Calculated results with some random noise added

* monoclinic HfO2 in P21/c, W on Hf's site next to Y on Hf's site: approximate hybrid DFT (HSE06) acceptor ionization energy (-1/0) 3.93 eV
* bixbyite In₂O₃ in No. 206, (Mo_{In} + Si_{In}) complex: approximate hybrid DFT (HSE06) complex binding energy (> 0 is attractive) for (Mo_{In}–Si_{In})⁺⁴ formed from Mo_{In}⁺³ + Si_{In}⁺¹ -0.2 eV